# ML estimates

According to ML-HSE, the v_Ag defect in AgLiMgSnSe4 (space group #82) (remark: further charges may be stable) has a charge-state transition level (0/−) referenced to the VBM of 0.3 eV.
At the ML-r2SCAN+rVV10 with HSE06 band edges level, F on Se's site in Mg2Cd2Te3Se (space group C2) (remark: further charges may be stable) shows a charge-state transition level (0/−) referenced to the VBM of 1.7 eV.
At the ML-r2SCAN with HSE06 band edges level, the Pb_Bi defect in SrBi2Ga4O10 (space group #14) (remark: further charges may be stable) shows a charge-state transition level (0/−) referenced to the VBM of 1.5 eV.
At the ML-r2SCAN with HSE06 band edges level, Sc on Ga's site in InGa7As8 (space group F-43m) (remark: further charges may be stable) shows a charge-state transition level (0/−) referenced to the VBM of 1.5 eV.